Properties predicted by machine learning for materials that may not exist (not calculations):

We ran ML-DFT-r2SCAN on Fe₄CuSi [No. 123] and found that its predicted band gap is 0.00 eV. When AlZn11GaTe3 [Cmcm] is calculated with ML-DFT-r2SCAN, the predicted band gap is 0.00 eV. When Hf₁₇O₃₂ [No. 26] is calculated with ML-DFT-r2SCAN, the predicted band gap is 1.21 eV. We ran ML-DFT-r2SCAN on Al₃PdPt₃Rh [No. 51] and found that its predicted band gap is 0.00 eV. We ran ML-DFT-r2SCAN on ScV₃ [No. 225] and found that its predicted band gap is 0.00 eV. When CsLiI₂ [No. 15] is calculated with ML-r²SCAN+rVV10, the predicted band gap is 4.60 eV. We ran ML-DFT-r2SCAN on Cu₂TiS₃ [No. 91] and found that its predicted band gap is 0.40 eV. When Ga₃Fe₁₀Ni₅Sn₆ [No. 98] is calculated with ML-DFT-r2SCAN, the predicted band gap is 0.00 eV.